# Machine-learning estimates for real and hypothetical materials (not first-principles results)

[ML-r2SCAN and r2SCAN+rVV10] Si3PdAu4O16 (Pbca): static dielectric constant = 8.5
[ML-r²SCAN] K3Li3P2 (P3m1): static dielectric constant = 10.6
[ML-r²SCAN] a-Zr0.35Hf0.34Y0.31O0.903N0.628 (remark: a learned potential made the glass): static dielectric constant = 24.2
[ML-r²SCAN] Ce2O(PO4)2 (Cmce): formation energy = -3.08 eV/atom
[ML-r²SCAN] Be impurity in Pt at T = 850 K: free energy of segregation to grain boundaries = -0.36 eV
[ML-r²SCAN] Mn14FeSi5Ge3 (Amm2): estimated band gap = 0.00 eV
[ML-r2SCAN+U] Ba3CuSb2O9 (P-3m1) (remark: without LO-TO splitting): highest zone-center phonon = 701 cm-1
[ML-r²SCAN] Gd2Zr2O7 (115) (Ama2): ionization potential = 6.21 eV
[ML-r²SCAN] Sc5Ru6Al (Immm): bulk modulus = 160 GPa
[ML-HSE] SnV4S8 (F-43m): estimated band gap = 0.93 eV
[ML-r2SCAN with HSE06 band edges] Co2Si on AlN(10-10) (remark: this method failed a lab check): electron barrier = 2.78 eV
[ML-r2SCAN with HSE06 band edges] ZnBe2Se3 (Cc), point defect Gd_Zn (remark: further charges may be stable; 4f levels left out): transition level above valence band (+1/0) = 2.91 eV
[ML-HSE] a-(Ga2O3)0.513(Sc2O3)0.168(GeO2)0.319 (remark: a learned potential made the glass): estimated gap with tail states = 4.45 eV
[ML-HSE] Al4As3N (P-43m): estimated band gap = 0.47 eV
[ML-r2SCAN+rVV10] Cs5Sb4P5Se15S3 (P2_1/m) (remark: without LO-TO splitting): highest zone-center phonon = 549 cm-1
[ML-r2SCAN+rVV10] a-(TeO2)0.63(ZrO2)0.2(SiO2)0.17 (remark: a learned potential made the glass): Young's modulus = 54 GPa
[ML-r²SCAN] Ac2La4Te3H12 (P1): hole mass = 0.93 m_e
[ML-r²SCAN] Zr4Te8F (Immm): plasma frequency = 2.19 eV
[an ML model of a dielectric-dependent hybrid + spin-orbit coupling] BaTi0.5Ge0.5O3/SrHfO3 on PbHfO3(001) (remark: this method failed a lab check): hole barrier from the first layer into the second = 0.70 eV
[ML-r2SCAN with hybrid band edges] a-MgTiO3/ML MoS2 heterojunction (remark: a learned potential made the glass; this method failed a lab check): electron barrier = 1.80 eV
[ML-r2SCAN+rVV10] amorphous La93Hf7 oxide (remark: a learned potential made the glass): formation energy = -3.68 eV/atom
[ML-r²SCAN] Fe66Au3Si15P16 metallic glass (at.%) (remark: a learned potential made the glass): density = 7.11 g/cm³
[ML-r²SCAN] Zr61Fe39 metallic glass (at.%) (remark: a learned potential made the glass; the modulus is about 15% above a fully relaxed glass's): Young's modulus = 73 GPa
[ML-r2SCAN+rVV10] a-(HfO2)0.837(Y2O3)0.14(La2O3)0.023 (remark: a learned potential made the glass): Young's modulus = 137 GPa